These calculated values have been blurred a little, so none is exact

crystal, symmetry, system, functional, remark, transition level above valence band (-1/-3) [eV]
α-Al2O3, R-3c, Zn-on-Al substitution paired with substitutional Ga on the Al site at nearest-neighbour distance, approximate HSE06, some electrons of Ga_Al–Zn_Al(-3) may be the host's own, 8.23